Surrogate-model predictions

estimated r2SCAN+rVV10 run on rhombohedral RbTmO2(10-14) grown on rhombohedral MgCN2(01-12) finished: work of interfacial separation = 0.7 J/m2
estimated r2SCAN+rVV10 run on monoclinic Nb2Se(001) grown on tetragonal FePt(100) finished: work of interfacial separation = 2.6 J/m2
estimated r2SCAN+rVV10 run on tetragonal YPO4(100) grown on rhombohedral RbYS2(0001) finished: work of interfacial separation = 0.2 J/m2
estimated r2SCAN+rVV10 run on P63/mcm Ti5Si3(10-11) on Cmcm YSi(010) finished: work of interfacial separation = 2.6 J/m2
estimated r2SCAN+rVV10 run on cubic RbAu(110) grown on cubic GaN(110) finished: work of interfacial separation = 0.8 J/m2
estimated r2SCAN+rVV10 run on cubic ThN(100) grown on bcc Na(100) finished: work of interfacial separation = 0.5 J/m2
estimated r2SCAN+rVV10 run on hexagonal Co(0001) grown on tetragonal Nb4O5(201) finished: work of interfacial separation = 2.8 J/m2
estimated r2SCAN+rVV10 run on hexagonal Re(0001) grown on trigonal Ti6O(0001) finished: work of interfacial separation = 5.5 J/m2
estimated r2SCAN+rVV10 run on cubic Fe(100) grown on MAX-phase Ti2GaN(0001) finished: work of interfacial separation = 4.6 J/m2
estimated r2SCAN+rVV10 run on cubic RbAu(100) grown on orthorhombic SrSnO3(010) finished: work of interfacial separation = 1.2 J/m2
estimated r2SCAN+rVV10 run on P21/m Pt6Si5(001) on Imma Zn2SnO4(101) [spinel (111)] (remark: this method failed a lab check: work of separation) finished: work of interfacial separation = 2 J/m2
estimated r2SCAN+rVV10 run on Fm-3m Ag(110) on Pca21 CoAsS(010) (remark: this method failed a lab check: work of separation) finished: work of interfacial separation = 1.2 J/m2
estimated r2SCAN+rVV10 run on cubic Nb3Sn(100) grown on hexagonal Mg(10-10) finished: work of interfacial separation = 2.3 J/m2
estimated r2SCAN+rVV10 run on fcc Rh(111) grown on CsCl-type HoHg(111) finished: work of interfacial separation = 3.8 J/m2
estimated r2SCAN+rVV10 run on P6/mmm HfB2(11-20) on P63/mmc La(0001) finished: work of interfacial separation = 3.4 J/m2
estimated r2SCAN+rVV10 run on P213 CoSi(110) on Fd-3m YRh2(110) finished: work of interfacial separation = 3.9 J/m2
estimated r2SCAN+rVV10 run on hexagonal VB2(10-12) grown on cubic V3Ge(100) finished: work of interfacial separation = 4.3 J/m2
estimated r2SCAN+rVV10 run on rhombohedral Ti2O3(01-12) grown on cubic Fe(110) finished: work of interfacial separation = 2.9 J/m2
estimated r2SCAN+rVV10 run on α-V3S(110) grown on orthorhombic BaAg2(011) finished: work of interfacial separation = 1.4 J/m2
estimated r2SCAN+rVV10 run on cubic AuZn(111) grown on B2 ErMg(100) finished: work of interfacial separation = 3.3 J/m2
estimated r2SCAN+rVV10 run on R-3m B6As(10-11) on F-43m ZnTe(110) finished: work of interfacial separation = 1.5 J/m2
estimated r2SCAN+rVV10 run on scheelite CaWO4(001) grown on orthorhombic K2Se3(010) finished: work of interfacial separation = 0.5 J/m2
estimated r2SCAN+rVV10 run on cubic TaC(100) grown on β-Mg2Si(111) (remark: this method failed a lab check: work of separation) finished: work of interfacial separation = 1 J/m2
estimated r2SCAN+rVV10 run on Pnnm Ti2Se(010) on Ccce AuSn4(001) finished: work of interfacial separation = 2 J/m2
estimated r2SCAN+rVV10 run on cubic CaSe(100) grown on cubic Mg3NF3(100) finished: work of interfacial separation = 1 J/m2
estimated r2SCAN+rVV10 run on monoclinic NbSb2(10-1) grown on orthorhombic Al2TiO5(010) (remark: this method failed a lab check: work of separation) finished: work of interfacial separation = 0.6 J/m2
estimated r2SCAN+rVV10 run on monoclinic Y2Si2O7(010) grown on cubic Li2AgSb(110) finished: work of interfacial separation = 1.3 J/m2
estimated r2SCAN+rVV10 run on fcc Cu(111) grown on rhombohedral Sr2NBr(0001) (remark: this method failed a lab check: work of separation) finished: work of interfacial separation = 0.4 J/m2
estimated r2SCAN+rVV10 run on P4132 Ta3Al2C(100) on Pnna GeAsSe(001) (remark: this method failed a lab check: work of separation) finished: work of interfacial separation = 1.8 J/m2
estimated r2SCAN+rVV10 run on cubic Mo3Ga(110) grown on tetragonal SrWO4(112) (remark: this method failed a lab check: work of separation) finished: work of interfacial separation = 1.5 J/m2
estimated r2SCAN+rVV10 run on tetragonal CaO2(001) grown on tetragonal Ba3SiO5(001) finished: work of interfacial separation = 0.7 J/m2
estimated r2SCAN+rVV10 run on monoclinic Ga2O3(100) grown on cubic TiCoSb(100) finished: work of interfacial separation = 1 J/m2